AuCsCl4 (P2_1/c, No. 14) by ML-r²SCAN+rVV10 → transverse wave speed cT 1.142 km s⁻¹
C10H16MoN6 (P-1) by ML-r²SCAN+rVV10 → transverse wave speed cT 1.95 km s⁻¹
La6CTe5 (C2/m, No. 12) by ML-r²SCAN+rVV10 → transverse wave speed cT 2.18 km s⁻¹
Y3RhGa3Ge2 (P-62m) by ML-DFT (r2SCAN) → transverse wave speed cT 3.05 km s⁻¹
La4BiGe2Sn (P2/m, No. 10) by ML-r²SCAN+rVV10 → transverse wave speed cT 2.04 km s⁻¹
ThLi3Rb3Po2O9 (Cm, No. 8) by ML-DFT (r2SCAN) → transverse wave speed cT 2.12 km s⁻¹
Zn4FeDy2 (Ibam, No. 72) by ML-DFT (r2SCAN) → transverse wave speed cT 2.13 km s⁻¹
HfTh2O6 (Pbcn, No. 60) by ML-DFT (r2SCAN) → transverse wave speed cT 2.76 km s⁻¹
Ca3Zn2Sb5Ir3 (I4/m, No. 87) by ML-r²SCAN+rVV10 → transverse wave speed cT 1.74 km s⁻¹
YMg2In2 (I4/mmm) by ML-DFT (r2SCAN) → transverse wave speed cT 2.53 km s⁻¹
IrErB4 (Pbam, No. 55) by ML-DFT (r2SCAN) → transverse wave speed cT 3.79 km s⁻¹
Al2AgPtSr (P4/nmm, No. 129) by ML-DFT (r2SCAN) → transverse wave speed cT 1.84 km s⁻¹
PdGeSe4 (P2/m, No. 10) by ML-r²SCAN+rVV10 → transverse wave speed cT 1.98 km s⁻¹
Ru4TmB4 (I4_1/acd, No. 142) by ML-DFT (r2SCAN) → transverse wave speed cT 3.42 km s⁻¹
Mg4GeTeN (Cmcm, No. 63) by ML-DFT (r2SCAN) → transverse wave speed cT 2.88 km s⁻¹
CoHf4Si (I422, No. 97) by ML-DFT (r2SCAN) → transverse wave speed cT 2.09 km s⁻¹
Ta2PO7F (Cmmm) by ML-DFT (r2SCAN) → transverse wave speed cT 3.98 km s⁻¹
Sn2Ag3PtLa2 (P3m1, No. 156) by ML-DFT (r2SCAN) → transverse wave speed cT 1.64 km s⁻¹
TaCo3Fe2 (P-3) by ML-DFT (r2SCAN) → transverse wave speed cT 2.94 km s⁻¹
CuZn6Ru2 (C2/m, No. 12) by ML-DFT (r2SCAN) → transverse wave speed cT 2.32 km s⁻¹
CuRu2Hf3 (P4/mmm, No. 123) by ML-DFT (r2SCAN) → transverse wave speed cT 2.56 km s⁻¹
Ag7Ti2LiF18 (P3m1, No. 156) by ML-DFT (r2SCAN) → transverse wave speed cT 1.64 km s⁻¹
Ni2MnSN (P-6, No. 174) by ML-DFT (r2SCAN) → transverse wave speed cT 2.96 km s⁻¹
Zr6MnTa (P4/mmm, No. 123) by ML-DFT (r2SCAN) → transverse wave speed cT 2.18 km s⁻¹
Te5Ra3O12 (Pmn2_1, No. 31) by ML-r²SCAN+U → transverse wave speed cT 1.82 km s⁻¹
Ba3AsBO3 (P6_3/mmc, No. 194) by ML-r²SCAN+rVV10 → transverse wave speed cT 2.45 km s⁻¹
Sc6SrBa2O12 (Pnma, No. 62) by ML-DFT (r2SCAN) → transverse wave speed cT 4.05 km s⁻¹
Sn3Zn3Y2 (Pmmm, No. 47) by ML-DFT (r2SCAN) → transverse wave speed cT 2.16 km s⁻¹
La3ScO6 (Cm, No. 8) by ML-DFT (r2SCAN) → transverse wave speed cT 2.89 km s⁻¹
Bi2InO4I (C2/m, No. 12) by ML-DFT (r2SCAN) → transverse wave speed cT 1.97 km s⁻¹
Ag10Cd6CaLi12 (I4/mmm, No. 139) by ML-DFT (r2SCAN) → transverse wave speed cT 1.71 km s⁻¹
Bi4MnS5O11 (P6_3mc, No. 186) by ML-r²SCAN+U → transverse wave speed cT 1.85 km s⁻¹